Predictions of a model fitted to DFT for materials that may not exist (not first-principles results).

With ML-r2SCAN+U, we obtain for CrS4Se (C2/m) a speed of longitudinal sound waves of 4.5 km/s.
With ML-r²SCAN, we obtain for Cr3Mo4Ti (P4/mmm) a speed of longitudinal sound waves of 6.4 km/s.
Calculations on AlLaSn (Cmmm) with ML-r²SCAN yield a speed of longitudinal sound waves of 4.5 km/s.
Calculations on Ag3Au2La3 (P-62m) with ML-r²SCAN yield a speed of longitudinal sound waves of 3.2 km/s.